Rough figures, taken from calculations and perturbed at random

{"formula": "ferroelectric orthorhombic HfO2", "case": "C substituting for O as a nearest neighbour of La at a site normally held by Hf", "xc": "approximate HSE06", "complex binding energy, C_O(+1) + La_Hf(-1) → C_O–La_Hf(0) [eV]": 0.78}
{"formula": "diamond cubic Si", "sg": "Fd-3m", "case": "N-on-Si substitution and Se at a site normally held by Si side by side", "xc": "approximate HSE06", "charge-neutral pair binding energy [eV]": 2.3}